Estimates from a network trained on simulations for materials that may not exist (not calculations).

Calculations on trigonal Ca₁₀(O₂)(VO₄)₆ (P3m1, No. 156) with ML-r2SCAN meta-GGA yield an estimated band gap of 2.11 eV.
Calculations on an As-site vacancy in rhombohedral K₄BeAs₂ (R3̄m, No. 166) with ML-HSE06 hybrid DFT (remark: further charges may be stable) yield a transition level above valence band (+1/0) of 1.59 eV.
Calculations on the cubic Mn₃Al₂Si₃O₁₂ (100) surface (Ia3̄d, No. 230) with ML-r2SCAN+U+rVV10 yield an ionization energy of 5.48 eV.
With an ML model of a dielectric-dependent hybrid with spin–orbit coupling, we obtain for the β-Al₀.₂₅In₀.₂₅Ga₁.₅O₃–β-Al₁.₂₅In₀.₅Ga₀.₂₅O₃ heterointerface, pseudomorphic on β-AlGaO₃(010) (remark: this method failed a lab check) an electron barrier from the first layer into the second of 0.38 eV.
Calculations on monoclinic Y₁₁CrW₁₂O₄₈ (P2/m, No. 10) with ML-r2SCAN+U yield a shear modulus of 87 GPa.
Calculations on Zn0.5625Mg0.4375S0.8125Se0.1875/MgS on In0.125Al0.875As(001) with ML-HSE06 with spin–orbit coupling (remark: this method failed a lab check) yield a hole barrier from the first layer into the second of 0.87 eV.
Calculations on non-crystalline germanium-antimony-tellurium-sulfur (47 at.% Ge, 13 at.% Sb, 21 at.% Te and 19 at.% S) with ML-r2SCAN meta-GGA (remark: a learned potential made the glass) yield a static dielectric constant of 27.5.
With ML-r2SCAN+U, we obtain for monoclinic Ba₂Mg(PO₄)₂ (P2₁/c, No. 14) a shear modulus of 29.1 GPa.
With ML-r2SCAN and r2SCAN+rVV10, we obtain for monoclinic Pb₁₅CoS₄₈ (C2, No. 5) a static dielectric constant of 18.7.
With ML-r2SCAN+rVV10 with HSE06 band edges, we obtain for a cubic Sr₃SnO(100)/cubic KBr(100) stack, fit 2 (remark: this method failed a lab check) an electron barrier of 0.58 eV.
With ML-r2SCAN+rVV10, we obtain for Ni(111) on TiSi2(111) (C54 structure) (remark: this method failed a lab check) a work of separation of 3.93 J/m².
With an ML model of the study of a defect (r2SCAN, against HSE06's band edges), we obtain for a Cl interstitial defect in monoclinic AlTaO₄ (C2/m, No. 12) (remark: further charges may be stable) a defect's formation energy in mid-gap, under the growth that favours it of 3.47 eV.
Calculations on Rb6KO4 (P63mc) with ML-r2SCAN+rVV10 yield a formation energy of -1.11 eV per atom.
With ML-HSE06 hybrid DFT, we obtain for monoclinic Rb₂GeOSeS (C2/m, No. 12) an electronic permittivity of 3.17.
Calculations on crystalline HfNbC2 on amorphous HfO2 with 7 O/nm² between them with ML-r2SCAN meta-GGA (remark: a learned potential made the glass) yield a unrelaxed work of separation of 2.86 J/m².
With ML-r2SCAN+rVV10 with HSE06 band edges, we obtain for a hexagonal WN(0001)/tetragonal LaOCl(001) stack (remark: this method failed a lab check) an electron barrier of 1.76 eV.